Approximate values: calculated results with some random noise added.

The value we adopt for the approximate r²SCAN migration barrier within the (0 0 1) plane of interstitial chlorine (Cl_i) diffusion in 4H-CSi (singly negative) is 1.11 eV.
Note that the approximate r2SCAN+rVV10 with HSE06 band edges barrier height for holes going from the film to the substrate for hexagonal GaN(0001)A grown on cubic CeO2(111) is 0.6 eV.
The approximate PBE0 data give the trap level E_t − E_v (+1/0) for Sc on Hf's site next to Y on Zr's site in HfZrO4 (Pc, an ordered alloy) (remark: the host may rearrange around Sc_Hf–Y_Zr(+1)) as about 0.7 eV.
As for substitutional P on Ge site 6 (7 Ti, 1 Ge and 1 Si neighbors) in the amorphous Ti0.50(Si,Ge)0.50 contact film on Si0.5Ge0.5 (sample 4), the ΔΦ_Bn with approximate r2SCAN (VASP, relaxed, k points: 4) comes out at -0.07 eV.
